Machine-learning estimates for materials that may not exist:

rhombohedral dysprosium(III) formate in R3m, rhombohedral by ML-r²SCAN -> cohesive energy Ec 5.5 eV per atom